# Properties predicted by machine learning (not calculations)

1. ordered InAs₀.₅P₀.₅ (P4̄m2), P on the In site (P_In), under the most favorable growth conditions for the defect: ML-r²SCAN+rVV10 with HSE06 band edges (remark: further charges may be stable) formation energy with Fermi level in mid gap 1.39 eV
2. LaBi₁₅O₂₄ (Cccm): ML-HSE06 electronic permittivity 5.36
3. Nb3P2Se10Br10 (C2/m), (100) surface: ML-r²SCAN+rVV10 surface energy 0.16 J/m²
4. Zn6ZrO8 (Fm-3m), O migration by the vacancy mechanism, charge: -2, path: the easiest: ML-r²SCAN on a learned potential's paths migration barrier 1.05 eV
5. PbTiO₃/BaTiO₃ heterojunction grown on GdScO₃(001): an ML model of a dielectric-dependent hybrid+SOC (remark: this method failed a lab check) hole barrier from the first layer into the second 0.87 eV
6. Cs2CdSe2 (Ibam): ML-r2SCAN electronic permittivity by r2SCAN 4.06
7. Rb2Y2NpS6 (C2/m): ML-r²SCAN+rVV10 shear modulus 20.8 GPa
8. a-Si₂₃.₃Ti₈.₆Sr₅.₆O₄₈N₁₄.₄: ML-HSE06 (remark: a learned potential made the glass) predicted gap with tail states 3.41 eV